Estimated by a model fitted to DFT

## Cu (111)/CaTiO3 (001) interface
surrogate r²SCAN+rVV10 results
remark: this method failed a lab check: a work of adhesion's change between two substrates
reversible work per unit area to separate the interface into two free surfaces: 0.92 J/m^2

## TiGe2 (111) (Fddd)/BaNb2O6 (001) (C222_1) interface
surrogate r²SCAN+rVV10 results
remark: this method failed a lab check: work of separation
work per unit area to separate the interface into two free surfaces: 0.68 J/m^2

## I4/mcm Pt3Ge(101) on I41/amd BaCu2O2(100)
surrogate r²SCAN+rVV10 results
remark: this method failed a lab check: work of separation
work per unit area to separate the interface into two free surfaces: 1.58 J/m^2

## Ni3C (01-12) (R-3c)/Cr2AlC (0001) (P6_3/mmc) interface
surrogate r²SCAN+rVV10 results
work per unit area to separate the interface into two free surfaces: 4.8 J/m^2